AlGaAs2(110)–TaNi2Ga interface by ML-r²SCAN => interface energy 1.0 J m-2
NaYBr4 (space group P-3) by ML-r2SCAN+rVV10 => bulk modulus B_0 15 GPa
Si0.0625Ge0.875Sn0.0625/SiGe (Ge fraction 0.53125) heterojunction, (001) orientation, at the in-plane lattice constant of Si0.6875Ge0.3125 by ML-HSE06 with spin–orbit coupling (remark: this method failed a lab check) => conduction band step from Si0.0625Ge0.875Sn0.0625 to Si0.46875Ge0.53125 -0.1 eV
Cr3PoW2S8O (space group R-3m) by ML-HSE => predicted energy gap 0.6 eV
NbOBr2 (space group C2/m) by ML-r²SCAN => high-frequency dielectric constant ε_∞ (r2SCAN) 5.6
NaTlIrF6 (space group P1) by ML-r2SCAN+rVV10 => effective mass of a hole (m*_h) 9 m0
Ba(110) on In2O3(0001) (corundum structure) by ML-r2SCAN+rVV10 with HSE06 band edges => φ_Bn -0.7 eV
CaO(100)/YPO4(110) interface by ML-r2SCAN+rVV10 with HSE06 band edges => valence band step from YPO4 to CaO 2.1 eV
F-43m ScAuSn(110) on P21/m ZrS3(001) by ML-r2SCAN+rVV10 (remark: this method failed a lab check) => work of separation 1.1 J m-2
Sc2BN2 (space group I4/mmm), (110) face by ML-r²SCAN => surface energy 1.2 J m-2
Pb3W(CaO4)6 (space group R3) by ML-r2SCAN+U => electron effective mass m* 1.7 m0
amorphous Si0.94Al0.06O0.33N1.1 by ML-r²SCAN (remark: a learned potential made the glass) => ε_s 8
Li4HfMg4SnO10 (space group P21) by ML-r²SCAN => high-frequency dielectric constant 3.4
Na3NbTe2Se2 (space group Fmm2), (331) surface by ML-r2SCAN+rVV10 => surface energy 0.3 J m-2
amorphous Se58S35Si7 by ML-r2SCAN+D3 (remark: a learned potential made the glass) => energy of formation (E_form) 0.0 eV atom⁻¹
RaCa2MgSi2TeO7 (space group P-3), (0001) face by ML-r²SCAN => ionization energy 4.4 eV